Estimated by a model fitted to DFT

surrogate r²SCAN+rVV10 predicts that P-421c tetrapalladium sulfide (100) on top of P-3m1 SrMg2As2(0001) (remark: this method failed a lab check: work of separation) has a work of separation W_sep of 2.1 J m-2.